formula & theory & electron barrier [eV] \\
\hline
TiAl(101) on Na2O(111) (antifluorite structure) & ML-r²SCAN+rVV10 with HSE06 band edges & 2.4 \\
palladium(001)/diamond-type carbon(110) & ML-r²SCAN+rVV10 with HSE06 band edges & 4.0 \\
indium(101)/magnesium aluminate (001) & ML-r²SCAN+rVV10 with HSE06 band edges & 3.0 \\
silver(001)/Li-terminated lithium aluminate (101) & ML-r²SCAN+rVV10 with HSE06 band edges & 2.9 \\